# Approximate values from a learned model for materials that may not exist

ML-r2SCAN+rVV10 gives La6SnSi2Te3 (C2/m) a cell volume per atom of 33 Å^3/atom.
ML-r²SCAN predicts that RuRhCrSi (F-43m) (remark: probably metallic, and in good metals electrons carry most of the heat) has a lower limit of lattice thermal conductivity of 1.3 W/(m·K).
ML-r²SCAN predicts that CsRbN4 (I41/amd) has an interband ε_2 at 2 eV of 0.36.
ML-HSE predicts that cubic Ru₂HfSi (Fm3̄m, No. 225) has a normal-incidence reflectance below the band gap of 0.41.
ML-r2SCAN + SOC predicts that monoclinic Sc₂Ge₂O₇ (P2₁/m, No. 11) has a r2SCAN band gap with spin-orbit coupling of 4.8 eV.
ML-r²SCAN predicts that orthorhombic Ni₆ZnP₄ (Amm2, No. 38) has a theoretical density of 6.8 g/cm³.
ML-r²SCAN predicts that monoclinic Cr₄Fe₂Al₃C₃ (C2/c, No. 15) has a product of resistivity and mean free path of 37 ×10⁻¹⁶ Ω m².
ML-r2SCAN+rVV10 shifted to the HSE06 gap gives CsRbPt2O2 (Amm2) a refractive-index anisotropy at 589 nm of 1.3.
ML-GGA-PBEsol predicts that tetragonal MnFeRu₂B₂ (P4̄2m, No. 111) has a largest atom-resolved magnetic moment of 1.8 μB.
ML-r2SCAN + SOC gives monoclinic Ti₂Al₃In₃Te₃O₂₂ (C2/c, No. 15) a VB spin splitting of 0.0 meV.
ML-r²SCAN gives EuPdMg (Pnma) a magnetic moment of 2.09 μB/atom.
ML-r2SCAN + SOC predicts that triclinic Bi₃SeClBr₆ (P1̄, No. 2) has a VB spin splitting of 0.0 meV.